Estimates, from a fitted model

For each compound: ML-estimated bandgap [eV]; ML-estimated Debye θ [K]
K<sub>2</sub>Se<sub>0.7</sub>Te<sub>0.3</sub>, 1.90 180
Ti<sub>4</sub>ZnCu<sub>3</sub>O<sub>12</sub>, 1.84 570
Rb<sub>3</sub>Zn<sub>2</sub>Cl<sub>7</sub>, 5.99 180
Cs<sub>2</sub>VAgTe<sub>4</sub>, 0.90 120
In<sub>0.85</sub>Al<sub>0.15</sub>HO<sub>2</sub>, 4.00 460
Rb<sub>4</sub>Na<sub>2</sub>Te<sub>2</sub>S, 2.65 160
K<sub>3</sub>Hf<sub>3</sub>AgS<sub>8</sub>, 2.18 240
SnH<sub>5</sub>CSe<sub>2</sub>Cl<sub>3</sub>, 2.91 170
ZnO0.8S0.2, 2.90 390
In<sub>0.39</sub>Ga<sub>0.61</sub>As, 0.88 290
LiEuAs<sub>0.95</sub>P<sub>0.05</sub>, 0.87 270
TlIn2Ag0.5Cu0.5Se4, 1.21 170
GaAgHg<sub>2</sub>Se<sub>4</sub>, 0.61 170
LiSbSe0.08S1.92, 1.40 250
Ba<sub>0.91</sub>Sr<sub>0.09</sub>SnO<sub>3</sub>, 3.39 520
Sr<sub>0.6</sub>Ca<sub>2.4</sub>CoN<sub>3</sub>, 0.90 390
Ag<sub>2</sub>ZnSiSe<sub>3</sub>S, 2.49 210
Na<sub>2</sub>MnCr<sub>2</sub>S<sub>4</sub>O<sub>14</sub>, 2.93 410
Cs<sub>2</sub>As<sub>3.99</sub>P<sub>0.01</sub>Pd<sub>3</sub>O<sub>14</sub>, 2.15 230
RbP<sub>0.9</sub>Sb<sub>0.1</sub>PbS<sub>4</sub>, 2.48 170
Sn2SSe, 0.96 200
Cs2BaSn3S8, 2.58 180
RbTb9(Ba2Se9)2, 1.98 210
Ga2Ge0.2Si0.8PbSe6, 2.12 190